Surrogate-model predictions

When cubic ScPd₃(100) deposited on rhombohedral CuAlO₂(011̄2) is calculated with ML-estimated r2SCAN+rVV10 (remark: this method failed a lab check: work of separation), the interface separation energy is 1.69 J/m^2.
When hexagonal TaSi₂(101̄0) deposited on cubic K₂PdCl₆(110) is calculated with ML-estimated r2SCAN+rVV10 (remark: this method failed a lab check: work of separation), the interface separation energy is 2.04 J/m^2.
We ran ML-estimated r2SCAN+rVV10 on tetragonal BaTe₃(100) deposited on triclinic Bi₄O₇(010) and found that its interface separation energy is 0.33 J/m^2.
When β-Mo₂N(001) deposited on orthorhombic YGe(001) is calculated with ML-estimated r2SCAN+rVV10, the interface separation energy is 2.28 J/m^2.
We ran ML-estimated r2SCAN+rVV10 on cubic TaN(100) deposited on orthorhombic P(010) (remark: this method failed a lab check: work of separation) and found that its interface separation energy is 1.36 J/m^2.
When fcc Pb(100) deposited on rhombohedral BaNiF₆(101̄0) is calculated with ML-estimated r2SCAN+rVV10 (remark: this method failed a lab check: work of separation), the interface separation energy is 1.52 J/m^2.
We ran ML-estimated r2SCAN+rVV10 on cubic TiC(100) deposited on cubic SrPd₂(100) and found that its interface separation energy is 2.08 J/m^2.
We ran ML-estimated r2SCAN+rVV10 on a film of Zr(0001) on N-ended ε-TaN-structured TaN(112̄1) (remark: this method has passed no lab check, and failed one on pairs that react) and found that its work of interfacial separation per unit area is 4.46 J/m^2.
When C2/m CuAl(001) on P-6m2 WC(10-10) is calculated with ML-estimated r2SCAN+rVV10, the interface separation energy is 3.63 J/m^2.
We ran ML-estimated r2SCAN+rVV10 on trigonal Ni₂In₃(101̄0) deposited on B2 TbMg(100) and found that its interface separation energy is 2.87 J/m^2.
We ran ML-estimated r2SCAN+rVV10 on Fm-3m PaAs(100) on Fm-3m NiSi2(110) and found that its interface separation energy is 1.91 J/m^2.
When cubic Ag₂O(110) deposited on wurtz-stannite AgCd₂GaS₄(100) is calculated with ML-estimated r2SCAN+rVV10, the interface separation energy is 1.08 J/m^2.
We ran ML-estimated r2SCAN+rVV10 on α-Ti₃SiC₂(0001) deposited on hexagonal Hf₅Si₃(101̄0) and found that its interface separation energy is 4.04 J/m^2.
We ran ML-estimated r2SCAN+rVV10 on monoclinic Sc₂Si₂O₇(010) deposited on orthorhombic BaCl₂(100) and found that its interface separation energy is 0.71 J/m^2.
When Fm-3m Ir(111) on Pm-3m NiAl(110) is calculated with ML-estimated r2SCAN+rVV10, the interface separation energy is 4.85 J/m^2.
When trigonal Hf₂N₂S(0001) deposited on tetragonal GeO₂(100) is calculated with ML-estimated r2SCAN+rVV10, the interface separation energy is 0.46 J/m^2.
We ran ML-estimated r2SCAN+rVV10 on Pnnm CuSe2(010) on Fm-3m LiF(100) (remark: this method failed a lab check: work of separation) and found that its interface separation energy is 0.21 J/m^2.
We ran ML-estimated r2SCAN+rVV10 on tetragonal YB₄(100) deposited on orthorhombic BaCu₂Se₂(101) (remark: this method failed a lab check: work of separation) and found that its interface separation energy is 2.26 J/m^2.
We ran ML-estimated r2SCAN+rVV10 on I-42m Cu2CdSiTe4(001) on F-43m InP(100) and found that its interface separation energy is 1.34 J/m^2.
We ran ML-estimated r2SCAN+rVV10 on cubic TmMg(100) deposited on hexagonal GaN(101̄0) (remark: this method failed a lab check: work of separation) and found that its interface separation energy is 2.99 J/m^2.
When hexagonal WN(101̄2) deposited on tetragonal AgInSe₂(101) is calculated with ML-estimated r2SCAN+rVV10 (remark: this method failed a lab check: work of separation), the interface separation energy is 2.39 J/m^2.
We ran ML-estimated r2SCAN+rVV10 on cubic Fe(110) deposited on Pu2C3-type Y₂C₃(110) and found that its interface separation energy is 2.25 J/m^2.
When monoclinic Ga₂O₃(100) deposited on orthorhombic SrZrO₃(010) is calculated with ML-estimated r2SCAN+rVV10, the interface separation energy is 1.83 J/m^2.
When P4/mmm NbIr(100) on C2/m Y2Si2O7(110) is calculated with ML-estimated r2SCAN+rVV10 (remark: this method failed a lab check: work of separation), the interface separation energy is 1.76 J/m^2.